{"compound": "triclinic Ba₂CeIn₉TcW₆O₃₆", "space_group": "P-1", "method": "ML-HSE06", "estimated bandgap energy [eV]": 1.7}
{"compound": "monoclinic AgMgGaSe₃", "space_group": "Cc", "method": "an ML model of an optimally tuned hybrid with spin-orbit coupling", "estimated bandgap energy [eV]": 2.3}
{"compound": "tetragonal dinitrogen trioxide", "space_group": "P-42₁c", "method": "ML-evGW0", "estimated bandgap energy [eV]": 7.4}
{"compound": "rhombohedral potassium hexafluorovanadate(V)", "space_group": "R-3", "method": "ML-DD-r2SCANH", "estimated bandgap energy [eV]": 8.4}
{"compound": "Cs10As2S8BrCl3", "space_group": "Cm", "method": "ML-HSEsol", "estimated bandgap energy [eV]": 3.4}
{"compound": "monoclinic Rb₂UTiO₆", "space_group": "C2/c", "method": "ML-HSEsol", "estimated bandgap energy [eV]": 4.1}
{"compound": "rhombohedral Ca₃CdBeAs₂Se₂", "space_group": "R3m", "method": "ML-HSE06", "estimated bandgap energy [eV]": 1.7}
{"compound": "orthorhombic SrCdNiS₃", "space_group": "Pca2₁", "method": "ML-HSE06", "estimated bandgap energy [eV]": 2.3}
{"compound": "triclinic Rb₂SeBr₆", "space_group": "P1", "method": "ML-HSE06", "estimated bandgap energy [eV]": 2.7}
{"compound": "Al2TeBr4", "space_group": "I4/mmm", "method": "ML-HSEsol", "estimated bandgap energy [eV]": 3.1}
{"compound": "orthorhombic strontium aluminate", "space_group": "Pnma", "method": "ML-HSE06", "estimated bandgap energy [eV]": 6.1}
{"compound": "monoclinic WMoN₄", "space_group": "C2", "method": "ML-HSE06", "estimated bandgap energy [eV]": 1.1}
{"compound": "tetragonal Ca₈Bi₄H₂O", "space_group": "I4/mmm", "method": "ML-HSE06", "estimated bandgap energy [eV]": 1.3}
{"compound": "rhombohedral Mg₂InV₃Ga₈", "space_group": "R-3m", "method": "ML-HSE06", "estimated bandgap energy [eV]": 0.0}
{"compound": "triclinic LaMgAl₇InSe₁₃", "space_group": "P-1", "method": "ML-HSE06", "estimated bandgap energy [eV]": 1.9}
{"compound": "Li5Tm3Lu2S10", "space_group": "Pmmm", "method": "ML-GW (G0W0 from r2SCAN)", "remark": "4f levels left out", "estimated bandgap energy [eV]": 3.5}